Estimates for ideal, clean interfaces

{"compound": "hexagonal MnBi(10-10) on cubic CuI(100)", "method": "ML-predicted r²SCAN+rVV10", "remark": "this method failed a lab check: work of separation", "work of separation [J/m²]": 0.9}